Crystal & Space group & System & Theory & Remark & Result \\
\hline
Ir(111)/ML GaTe & - & - & ML-r2SCAN+rVV10 & - & unrelaxed work of separation W_sep 1.2 J m-2 \\
Zr₃O₃N₂ & Cm, monoclinic & nitrogen interstitial & ML-r2SCAN with HSE06 band edges & further charges may be stable & (0/-1) level relative to the valence band maximum 1.8 eV \\
ZnO(0001)–NbCr₂ interface & - & - & ML-r2SCAN with HSE06 band edges & this method failed a lab check & n-type barrier height -0.6 eV \\
Zn4TeS3 & Pmm2 & (100) surface & ML-r2SCAN+rVV10 & - & γ_surf 0.5 J m-2 \\
PtRb₂Cl₆ & Fm-3m, cubic & - & ML-r2SCAN+rVV10 & - & hole effective mass mp* 2.7 m0 \\
Bi₄GaAl₈B₃O₂₄ & P-4m2, tetragonal & for T = 300 K & ML-r2SCAN & - & monoisotopic lattice thermal conductivity 6 W/m-K \\
melt-quenched amorphous tin-arsenic-tellurium-selenium (20 at.% Sn, 6 at.% As, 7 at.% Te and 67 at.% Se) & - & - & ML-r2SCAN with HSE06's shift & a learned potential made the glass; this method failed a lab check & estimated Tauc optical gap 1.1 eV \\
Rh₇Nb₃ & Cmmm, orthorhombic & - & ML-r2SCAN+rVV10 & - & B0 277 GPa \\
tetragonal MgF₂(100)/tetragonal PrOCl(001) junction & - & - & ML-r2SCAN+rVV10 & this method failed a lab check & W_sep 0.4 J m-2 \\
IrSnS₃ & P2₁/m, monoclinic & - & ML-r2SCAN+rVV10 & - & formation enthalpy -0.4 eV atom⁻¹ \\
In0.125Al0.6875Ga0.1875N/In0.3125Al0.6875N on Al0.75Ga0.25N(0001) & - & - & ML-HSE06 + spin-orbit coupling & this method failed a lab check & CBO (In₀.₃₁₂₅Al₀.₆₈₇₅N relative to In₀.₁₂₅Al₀.₆₈₇₅Ga₀.₁₈₇₅N) -0.7 eV \\
GaAs₁₋ₓSbₓ (x = 0.4375)/AlₓGa₁₋ₓP (x = 0.5) heterojunction grown on Al₀.₅Ga₀.₅P(001) & - & - & ML-HSE06 + spin-orbit coupling & this method failed a lab check & CBO (Al₀.₅Ga₀.₅P relative to GaAs₀.₅₆₂₅Sb₀.₄₃₇₅) 0.0 eV \\
Al₂Ac₃Li₃C₆N₁₄ & P2₁, monoclinic & - & ML-r2SCAN & - & estimated band gap Eg 3.6 eV \\
Cu(100)/ML GeSe & - & - & ML-r2SCAN+rVV10 with HSE06 band edges & this method failed a lab check & n-type barrier height 0.8 eV \\
SnPbAg₂Cl₆ & R-3, rhombohedral & - & ML-r2SCAN+rVV10 & - & formation enthalpy -1.0 eV atom⁻¹ \\
HfN(100)/ML WSi₂N₄ & - & - & ML-r2SCAN+rVV10 with HSE06 band edges & this method failed a lab check & n-type barrier height 0.0 eV \\
Ga₄K₄SeS₇ & P2₁, monoclinic & - & ML-r2SCAN & - & B0 25 GPa \\
Tb₄Sc₆Si₂HgS₆ (10-14) surface & R-3m, rhombohedral & - & ML-r2SCAN+rVV10 & - & γ_surf 1.1 J m-2 \\
TiRb₂Cl₄F₂ & C2/m, monoclinic & - & ML-HSE06 & - & estimated band gap Eg 3.6 eV \\
Y₀.₅Bi₀.₅Ga₀.₂₅Lu₀.₇₅O₃/Ba₀.₅Sr₀.₅Zr₀.₂₅Sn₀.₇₅O₃ heterojunction grown on CaZrO₃(001) & - & - & an ML model of a dielectric-dependent hybrid + spin-orbit coupling & this method failed a lab check & CBO (Ba₀.₅Sr₀.₅Zr₀.₂₅Sn₀.₇₅O₃ relative to Y₀.₅Bi₀.₅Ga₀.₂₅Lu₀.₇₅O₃) -0.7 eV \\
cubic MgSe(100)/hexagonal BeO(11-20) heterostructure & - & - & ML-r2SCAN+rVV10 with HSE06 band edges & - & VBO (MgSe relative to BeO) 3.5 eV \\
amorphous Sb61Al39 oxynitride with 38% N & - & - & ML-r2SCAN & a learned potential made the glass & energy of formation per atom -1.5 eV atom⁻¹ \\
ZnCa₂F₆ (0001) surface & P-31m, trigonal & - & ML-r2SCAN & - & E_vac − E_VBM 8.8 eV \\
monoclinic Zn₂V₂O₇(110)/tetragonal AgInS₂(101) heterostructure & - & - & ML-r2SCAN+rVV10 with HSE06 band edges & - & VBO (Zn₂V₂O₇ relative to AgInS₂) -2.3 eV \\